Output of a DFT surrogate for known or invented materials (not simulated directly):

- rhombohedral Sr$_2$Pd$_3$Sn$_2$ (space group R3m, no. 160): ML-r2SCAN volume 25 Å³ per atom